Sc<sub>4</sub>Si<sub>2</sub>Sn<sub>2</sub>Pt (Cmme) by ML-r2SCAN => unscreened plasma energy of free electrons 3.07 eV
Ti3ZrO8 (I-42m) by ML-r2SCAN => elastic constant (C11) 360 GPa
Ba<sub>5</sub>Al<sub>2</sub>As<sub>6</sub> (Pbam), (100)-oriented surface by ML-r²SCAN+rVV10 => predicted gap at face 0.21 eV
Cs<sub>2</sub>SiAs<sub>2</sub> (Ibam) by ML-HSE06 => net moment 0.000 μB/atom
Lu<sub>2</sub>CH<sub>2</sub> (P-3m1) by ML-r2SCAN => cohesive energy 4.94 eV/atom
CdHgBi<sub>4</sub>Se<sub>4</sub>O<sub>4</sub> (C2/m) by ML-r²SCAN + SOC => valence spin splitting coefficient α 0.0000 eV Å
TiTa<sub>5</sub>Mo<sub>4</sub> (P4/mmm) by ML-r2SCAN => states at Fermi level with spin-orbit coupling 0.90 per eV per atom
MgCd<sub>3</sub>Te<sub>4</sub> (P-43m), point defect Ba<sub>Cd</sub> by ML-r²SCAN+rVV10, against HSE06's band edges => defect's deepest level, from the nearer band edge 0.328 eV